A fitted model's guesses for known or invented materials (not simulated directly)

Formula & Space group & Functional & Bulk modulus B [GPa] \\
\hline
Ag8 Au1 Pd2 & C2/m & ML-r²SCAN & 120 \\
Cl2 Cs1 F1 & P4/mmm & ML-r2SCAN+rVV10 & 19 \\
LaSe5Ga & P4/mmm & ML-r²SCAN & 49 \\
Ba4 Lu1 O5 & I4/m & ML-r²SCAN & 85 \\
Cr1 Ni6 Zr1 & P-6m2 & ML-r²SCAN & 190 \\
ordered Ta0.5Nb0.5W3 & R32 & ML-r2SCAN+rVV10 & 291 \\
Co1 Mn1 Ru1 S6 & Amm2 & ML-r2SCAN+U & 109 \\
Ir1 O24 Sn11 & Iba2 & ML-r2SCAN+U & 211 \\
Li10Co4O9 & P42/nmc & ML-r²SCAN & 99 \\
Ca8 Ge1 Sb1 Sn1 & P-3m1 & ML-r²SCAN & 32 \\
As1 Cs1 O3 & Pbcm & ML-r²SCAN & 22 \\
RaThCl6 & P-6 & ML-r2SCAN+rVV10 & 36 \\
S2 Sc1 Se2 W1 & P42/m & ML-r2SCAN+rVV10 & 37 \\
Al1 Cu2 Te4 Zn1 & I-42m & ML-r²SCAN & 55 \\
Ca1 H2 O7 V2 & C2/c & ML-r²SCAN & 42 \\
Cr1 Ge1 In1 Ni1 O6 & P1 & ML-r2SCAN+U & 205 \\